All results below come from a machine-learned surrogate that estimates what the named method would give; none is a calculation or measurement. Some random noise has been added.

Note on the C_Si-Mn_i associate in diamond cubic silicon: binding energy (isolated defects minus complex) for neutral defects with ML-estimated HSE06 is 0.8 eV.
System: a vacancy with two Ge and two C on neighbouring lattice sites in diamond cubic silicon; functional: ML-estimated HSE06; total binding energy (energy released on assembling the neutral cluster from isolated neutral defects): about 1.7 eV.
For a vacancy of Ge next to Mg on Si's site in zinc-blende SiGe (F-43m, an ordered alloy), we find the ML-estimated HSE06 binding energy E_b (positive if bound) for neutral pair from neutral constituents to be 2.1 eV.
Using ML-estimated HSE06, we find that the stepwise interstitial binding energy for one C atom in an interstitial position attached to a vacancy with one C on neighbouring lattice sites in germanium (remark: all defects neutral) is 3.4 eV.
The ML-estimated HSE06 E_b (neutral defects, positive = bound) for La_Si–Al_Si in Si-I is 1.36 eV.
What does ML-estimated HSE06 give for the cumulative binding energy of the vacancy-dopant cluster NBV in Si-I (remark: all defects neutral)? 3.0 eV.
For the cumulative binding energy for a monovacancy with two Be and one Te substituted in its first shell in Ge (germanium) (remark: all defects neutral), the ML-estimated HSE06 value is 3.84 eV.
We consider the silver-carbon pair (Ag_Ge–C_Ge) in α-Ge, for which the ML-estimated HSE06 binding energy (positive if they attract) (between neutral defects) is about 0.55 eV.
At the ML-estimated HSE06 level, the cluster binding energy (isolated neutral vacancy and dopants minus the neutral cluster) for a complex of one vacancy and one S and two Al on adjoining lattice sites in Si is 5.21 eV.
The binding energy of the added interstitial for an interstitial H atom added to a monovacancy with one C substituted in its first shell in diamond cubic Si (Fd-3m) (remark: all defects neutral), according to ML-estimated HSE06, is about 3.00 eV.
ML-estimated HSE06 | a nearest-neighbor S$_\text{Si}$–Sb$_\text{Ge}$ pair in zinc blende SiGe (F$\bar{4}$3m, an ordered alloy) | pairing energy (neutral defects, isolated defects minus complex) | about 0.89 eV
[ML-estimated HSE06] The binding energy (positive if they attract) (between neutral defects) for Br on Si's site next to Cu on Ge's site in zinc-blende SiGe (F-43m, an ordered alloy) is 2.4 eV.
The predicted E_bind (positive if bound) for neutral defects for the O-Mg pair (O_i–Mg_Si) in diamond cubic silicon, using ML-estimated HSE06, is 1.2 eV.
The ML-estimated HSE06 prediction for the complex binding energy (energy cost of separating the pair) for neutral pair from neutral constituents of a boron–strontium defect pair (B$_\text{Si}$–Sr$_\text{Si}$) in zinc-blende SiGe (No. 216, an ordered alloy) is 0.6 eV.
